Estimates from a network trained on simulations for known or invented materials

Within ML-DFT-r2SCAN, Ca₂Zr₃Fe₈Si₄Ir₇ (Cmcm) is found to have an estimated band gap with spin-orbit coupling of 0.00 eV.

Within ML-r²SCAN+rVV10, EuAg₂SO (Fm3̄m) is found to have a largest atomic moment of 6.7 μB.

Within ML-DFT-r2SCAN, YRhGa₃Ge (I4mm) is found to have a reflectance (450 nm) of 55.5 %.

CdPtF₆ (P3̄1c) was studied in ML-DFT-r2SCAN, where its vibrational free energy (600 K) equals -97 meV/atom.